# Surrogate-model predictions for known or invented materials (not simulated directly)

We ran ML-DFT (PBEsol) on a (111)-oriented surface of K<sub>2</sub>Hf<sub>3</sub>Nb<sub>4</sub>Te<sub>3</sub>Se<sub>7</sub> (P1) and found that its surface formation energy is 0.55 J m⁻².

When PbTe (110) (Fm-3m) on top of BaSnO<sub>3</sub> (110) (Pm-3m) is calculated with ML-r²SCAN+rVV10 with HSE06 band edges, the VBO (PbTe relative to BaSnO<sub>3</sub>) is 2.69 eV.

When monolayer PdSe2 on As(01-12) is calculated with ML-r²SCAN+rVV10, the rigid work of separation is 0.35 J m⁻².

We ran ML-r²SCAN+U on CaTi4B5HO16 (Pmc21) and found that its estimated electronic band gap is 3.12 eV.

We ran ML-r²SCAN+U on Ce<sub>2</sub>ScO<sub>4</sub> (C2/m) and found that its free-carrier plasma frequency is 1.36 eV.

When Cu (111) (Fm-3m) on BaWO<sub>4</sub> (001) (I4<sub>1</sub>/a) is calculated with ML-r²SCAN+rVV10 with HSE06 band edges (remark: this method failed a lab check), the electron injection barrier is 1.80 eV.

When a stack with a mixed oxide of terbium (75%) and tantalum (25%) between amorphous SiO<sub>2</sub> and amorphous HfO<sub>2</sub> is calculated with ML-r2SCAN meta-GGA (remark: a learned potential made the glass; this method failed a lab check; the HfO2 is largely crystalline), the V<sub>t</sub> shift is -0.288 V.

We ran ML-r2SCAN meta-GGA on Rb<sub>8</sub>GdSc<sub>7</sub>As<sub>8</sub>Br<sub>8</sub>O<sub>32</sub> (Pna2<sub>1</sub>) and found that its m<sub>h</sub> is 11.3 m0.

We ran ML-r2SCAN meta-GGA on Ra<sub>6</sub>LaLu<sub>2</sub>Bi<sub>3</sub>O<sub>18</sub> (P-1) and found that its m<sub>h</sub> is 2.82 m0.

We ran ML-r2SCAN meta-GGA on Rh5GaAl2 (Pbam) and found that its free-carrier plasma frequency is 3.09 eV.

When CaSrYTaO6 (P21) is calculated with ML-r2SCAN meta-GGA, the shear modulus is 78 GPa.

We ran ML-r²SCAN and r²SCAN+rVV10 on Na<sub>3</sub>Hf<sub>3</sub>Zn<sub>6</sub>Co<sub>3</sub>Hg<sub>10</sub>S<sub>25</sub> (P2<sub>1</sub>/m) and found that its static ε<sub>r</sub> is 15.0.

We ran ML-r²SCAN+rVV10 on 88.9WO<sub>3</sub>–11.1La<sub>2</sub>O<sub>3</sub> glass (mol%) (remark: a learned potential made the glass) and found that its modulus of elasticity in tension is 38.2 GPa.

When Ni(001) on Zr-ended ZrB2(0001) (aluminium diboride structure) is calculated with ML-r²SCAN+rVV10 (remark: this method failed a lab check), the interfacial cleavage energy is 5.24 J m⁻².

We ran ML-r²SCAN+rVV10 on amorphous Ca52Si41N7 oxynitride with 42% N (remark: a learned potential made the glass) and found that its E<sub>form</sub> is -2.36 eV/atom.

We ran ML-HSE06 hybrid DFT on Li<sub>2</sub>Mg<sub>2</sub>(SO<sub>4</sub>)<sub>3</sub> (Pbcn) and found that its estimated electronic band gap is 7.94 eV.

We ran ML-r²SCAN+rVV10 on Na and Al on each other's sites in NaAlO2 (I-42d) (charge: 0) and found that its E<sub>f</sub> (close antisite pair) is 3.91 eV.

We ran ML-r²SCAN+rVV10 on 20In<sub>2</sub>O<sub>3</sub>–17.9Al<sub>2</sub>O<sub>3</sub>–35.9HfO<sub>2</sub>–26.2SnO<sub>2</sub> glass (mol%) (remark: a learned potential made the glass) and found that its mass density ρ<sub>m</sub> is 6.78 g/cm^3.

We ran ML-r2SCAN meta-GGA on a (310)-oriented surface of Mg<sub>2</sub>As<sub>7</sub> (C2/m) and found that its vacuum work function is 4.75 eV.

We ran ML-r²SCAN with HSE06 band edges on a vacant thallium site (Va<sub>Tl</sub>) in CsTlTe (Pnma) (in the growth that favours it most) (remark: further charges may be stable) and found that its formation energy for E<sub>F</sub> in the middle of the band gap is 0.13 eV.

We ran ML-DD-RSH-CAM on magnesium replacing yttrium (Mg<sub>Y</sub>) in LiY<sub>2</sub>OsO<sub>6</sub> (P2<sub>1</sub>/c) (remark: further charges may be stable) and found that its (0/-1) level relative to the valence band maximum is 1.37 eV.

We ran ML-r2SCAN meta-GGA on Ca<sub>9</sub>La<sub>2</sub>Zr<sub>12</sub>O<sub>36</sub> (Cm) and found that its high-frequency dielectric constant is 4.14.

When Sr<sub>2</sub>MgRh<sub>4</sub>Sb<sub>3</sub> (P-4m2) is calculated with ML-r2SCAN meta-GGA, the ΔH<sub>f</sub> is -0.76 eV/atom.

When CoNpF<sub>6</sub> (C2/c) is calculated with ML-r2SCAN meta-GGA, the ΔH<sub>f</sub> is -3.35 eV/atom.